Predictions of a model fitted to DFT for materials that may not exist (not simulated directly):

[ML-DFT (PBEsol)] TbCo₂Ga₂ (space group I4/mmm): bulk resistivity at room temperature = 24.2 μΩ cm
[ML-HSE06 hybrid DFT] BaSb₂O(BO₃)₂ (space group Cmcm): predicted bandgap = 4.09 eV
[ML-r2SCAN meta-GGA] Mo alloyed with Al (T = 600 K): Gibbs free energy of grain boundary segregation = -0.24 eV
[ML-HSE06 + spin-orbit coupling] In₀.₅₆₂₅Al₀.₄₃₇₅As₀.₈₇₅Sb₀.₁₂₅–In₀.₃₇₅Al₀.₆₂₅As₀.₈₁₂₅Sb₀.₁₈₇₅ heterointerface, coherently strained to (001)-oriented In₀.₁₂₅Al₀.₈₇₅Sb (remark: this method failed a lab check): conduction-band offset (second layer minus the first layer) = 0.26 eV
[an ML model of an optimally tuned hybrid with spin-orbit coupling] Sr2Ge3Te8 (space group C2/m): predicted bandgap = 0.79 eV
[ML-r2SCAN+U] LaCoO₃ (space group Pm3̄m): CBM effective mass = 0.59 m_0
[ML-r2SCAN meta-GGA] Cr₃Hf₂Au (space group P1̄): plasma frequency ωp = 2.00 eV
[ML-r2SCAN with HSE06 band edges] ZnO(0001)–NbB interface (remark: this method failed a lab check): barrier height ΦBn = -0.49 eV
[ML-r2SCAN meta-GGA] La₂InN₃ (space group Pnma): bulk modulus = 122 GPa
[ML-r2SCAN+rVV10 with HSE06 band edges] BaAgPuS₃ (space group Cmcm), sulfur self-interstitial, at the defect's most favorable μ limit (remark: further charges may be stable): defect formation energy at mid-gap = 1.40 eV
[ML-r2SCAN meta-GGA] CoW on a-HfO₂, interfacial oxygen 2 nm⁻² (remark: a learned potential made the glass; this method failed a lab check): effective gate work function φm,eff = 4.35 eV
[ML-r2SCAN with hybrid band edges] ML MoS₂ channel with an a-Zn₀.₈Ti₀.₂O₁.₂ dielectric (remark: a learned potential made the glass; this method failed a lab check): electron injection barrier = 1.11 eV